Formula & Method & Remark & Density ρ [g/cc] \\
\hline
a-Pb$_{0.62}$Ta$_{0.38}$O$_{1.57}$ & ML-r²SCAN+rVV10 & a learned potential made the glass & 8.23 \\
a-Si$_{0.65}$B$_{0.22}$La$_{0.13}$O$_{1.825}$ & ML-r²SCAN+rVV10 & a learned potential made the glass & 2.79 \\
amorphous Ge18Te44Se31S7 & ML-r²SCAN+rVV10 & a learned potential made the glass & 4.81 \\
a-Ta$_{0.79}$Te$_{0.21}$O$_{2.395}$ & ML-r²SCAN+rVV10 & a learned potential made the glass & 7.06 \\
a-In$_{0.1}$Ge$_{0.35}$Si$_{0.2}$Se$_{0.35}$ & ML-r²SCAN+rVV10 & a learned potential made the glass & 4.63 \\
a-SiBaBO$_{x}$N$_{y}$ (Si:Ba:B = 53:31:16, O:N = 57:43) & ML-r²SCAN+rVV10 & a learned potential made the glass & 3.73 \\
Y$_{0.69}$Mg$_{0.03}$B$_{0.28}$ amorphous alloy & ML-DFT-r2SCAN & a learned potential made the glass & 4.30 \\
a-Ge$_{0.07}$Sb$_{0.49}$Se$_{0.44}$ & ML-r²SCAN+rVV10 & a learned potential made the glass & 5.42 \\
a-MgTeO$_{x}$N$_{y}$ (Mg:Te = 57:43, O:N = 87:13) & ML-r²SCAN+rVV10 & a learned potential made the glass & 4.56 \\
a-Hf$_{0.44}$La$_{0.37}$Ta$_{0.19}$O$_{1.91}$ & ML-r²SCAN+rVV10 & a learned potential made the glass & 7.95 \\
a-ZrHfLaO$_{x}$N$_{y}$ (Zr:Hf:La = 77:14:9, O:N = 73:27) & ML-r²SCAN+rVV10 & a learned potential made the glass & 6.22 \\
a-BScO$_{x}$N$_{y}$ (B:Sc = 67:33, O:N = 71:29) & ML-r²SCAN+rVV10 & a learned potential made the glass & 2.73 \\
a-Al$_{0.91}$Bi$_{0.09}$O$_{1.5}$ & ML-r²SCAN+rVV10 & a learned potential made the glass & 3.89 \\
a-LaZrO$_{x}$N$_{y}$ (La:Zr = 75:25, O:N = 32:68) & ML-r²SCAN+rVV10 & a learned potential made the glass & 5.98 \\
amorphous Si49Ca33La9Al9 oxynitride with 60% N & ML-r²SCAN+rVV10 & a learned potential made the glass & 3.37 \\
a-Ge$_{0.38}$Si$_{0.1}$Se$_{0.52}$ & ML-r²SCAN+rVV10 & a learned potential made the glass & 4.41 \\